# Approximate values from a learned model for known or invented materials

| compound | symmetry | functional | dielectric loss factor ε″ at 633 nm wavelength |
|---|---|---|---|
| Se$_{6}$SrTa$_{3}$ | P6$_{3}$/mcm, no. 193 | ML-r²SCAN+rVV10 | 4 |
| BaNi$_{3}$ | P6$_{3}$/mmc, no. 194 | ML-r2SCAN meta-GGA | 15 |
| Rh$_{3}$ScZn$_{2}$ | P$\bar{3}$m1, no. 164 | ML-r2SCAN meta-GGA | 18 |
| Ge$_{7}$Sc$_{15}$Si$_{2}$ | I4/mcm, no. 140 | ML-r2SCAN meta-GGA | 17 |
| Ga$_{2}$Ge$_{7}$ | P31m, no. 157 | ML-r2SCAN meta-GGA | 13 |
| Au$_{5}$Sc | C2, no. 5 | ML-r2SCAN meta-GGA | 16 |
| Ag$_{3}$Ir$_{3}$Y$_{2}$Zr | P4mm, no. 99 | ML-r2SCAN meta-GGA | 22 |
| CaYLa14 | P4/mmm | ML-r2SCAN meta-GGA | 20 |
| CoZr$_{5}$ | Cm, no. 8 | ML-r2SCAN meta-GGA | 25 |
| Ni6PdY | Pm-3 | ML-r2SCAN meta-GGA | 22 |
| AgAl$_{7}$Sr$_{2}$ | P4mm, no. 99 | ML-r2SCAN meta-GGA | 30 |
| AsMn$_{3}$ | Pm$\bar{3}$n, no. 223 | ML-r2SCAN meta-GGA | 19 |